Estimates for ideal, clean interfaces

tetragonal Ta2Ni(110)/bcc Cr(110) was studied in ML-predicted r²SCAN+rVV10, where its work of separation equals 4.3 J/m².
Pb(111) bonded to MoN-terminated MoN(11−20) was studied in ML-predicted r²SCAN+rVV10 (remark: this method has passed no lab check, and failed one on pairs that react), where its work of separation equals 1.73 J/m².
Within ML-predicted r²SCAN+rVV10, cubic ThN(100)/orthorhombic Sr3GeO(010) (remark: this method failed a lab check: work of separation) is found to have a work of separation of 1.2 J/m².
tetragonal BaHfN2(001)/orthorhombic Sb2Se3(101) was studied in ML-predicted r²SCAN+rVV10, where its work of separation equals 0.53 J/m².